Neural-network predictions for possibly hypothetical materials (not first-principles results):

We ran ML-r²SCAN on hexagonal Mn6NbP4 in P-6m2 and found that its ωp is 1.86 eV.

We ran ML-r²SCAN on trigonal Al23CuTi5 in P31m and found that its ωp is 3.15 eV.

When ScMgY2 in Cmcm is calculated with ML-r²SCAN, the ωp is 2.03 eV.

When La3PdSi3 in C2/m is calculated with ML-r²SCAN, the ωp is 1.75 eV.

When tetragonal Ga5Pd in P4/mmm is calculated with ML-r²SCAN, the ωp is 7.31 eV.

When Al3VCuPd15 in I-43m is calculated with ML-r²SCAN, the ωp is 3.14 eV.

We ran ML-r²SCAN on hexagonal AsSn3Ti5 in P63/mcm and found that its ωp is 2.33 eV.

We ran ML-r²SCAN on orthorhombic Ga2Sn3Zn3 in Pmmm and found that its ωp is 9.24 eV.

When monoclinic Hf2Li17MoRu in Cm is calculated with ML-r²SCAN, the ωp is 2.57 eV.

We ran ML-r²SCAN on tetragonal Ag2Au2Cu2Ga2Pd3 in P4/mmm and found that its ωp is 6.25 eV.

When monoclinic Cu2La3Si4 in P21/c is calculated with ML-r²SCAN, the ωp is 2.10 eV.

When monoclinic Ni3Pt2Rh in P2/m is calculated with ML-r²SCAN, the ωp is 5.84 eV.